Values estimated by a neural network for known or invented materials (not simulated directly)

Q: What does ML-r²SCAN give for an amorphous SiO₂/HfO₂ stack with an oxide layer whose cations are 75% magnesium and 25% scandium (remark: a learned potential made the glass; this method failed a lab check; the HfO2 is largely crystalline)?
A: The threshold shift is -0.312 V.

Task: estimate the ML-r²SCAN result for a (101̄4)-oriented Cr₈Ge₅O₁₄ surface [R3̄c].
Answer: ionization energy 4.36 eV

Task: estimate the ML-r2SCANh result for NaAmW2O8 [I-4].
Answer: static permittivity 11.7

Q: What does ML-HSE give for RuSi₃ [I4/mmm]?
A: The predicted band gap is 0.00 eV.